Rough figures, taken from calculations and perturbed at random.

For a N-on-O substitution neighboring a C-on-O substitution in hafnium zirconate (HfZrO4) (No. 7, alloy with ordered site occupancy) (remark: the host may rearrange around C_O–N_O(+7); C_O–N_O(+7) may not be converged; a level of C_O–N_O may be missing), we find the approximate DFT-HSE06 metastable (6+/7+) defect level above the top of the valence band to be about 1.99 eV.
With approximate DFT-r2SCAN, the three-dimensional diffusion barrier (upper limit) for Cu migration by the interstitial mechanism in La2O3 (P-3m1, hexagonal, charge +1) is about 0.73 eV.
For Ca_i migration in rutile tin(IV) oxide (q=+2), approximate DFT-r2SCAN gives the three-dimensional diffusion barrier (upper limit) as about 1.76 eV.
For the binding energy (isolated defects minus complex) for neutral defects of an O self-interstitial neighboring a Hf-on-Y substitution in cubic yttrium sesquioxide, approximate DFT-HSE06 yields 2.66 eV.
If approximate DFT-r2SCAN is used for a N-on-O substitution neighboring a N-on-O substitution in rhombohedral lanthanum aluminium oxide, the resulting E_rel (lowest found at r = 5.37 Å, q = -2, zero at the nearest pair) is -0.13 eV.
In approximate r²SCAN with HSE06 band edges, the hole Schottky barrier associated with the Ru2Si/c-BN(110) contact (remark: this method failed its lab check) is about 2.24 eV.
The approximate DFT-r2SCAN prediction for the ΔE_seg (Si0.5Ge0.5 bulk → interface) of an interstitial Br atom at the Si0.5Ge0.5-on-Si(110) interface (0.6 x 10^14 cm^-2) (remark: another sort of site lies lower; the alloy is an ordered stand-in) is 0.1 eV.
Modelling the Rh2S3(001)/B6P(10-11) heterointerface with approximate r²SCAN+rVV10 with HSE06 band edges, one finds that the CBM of Rh2S3 relative to B6P is about -0.8 eV.
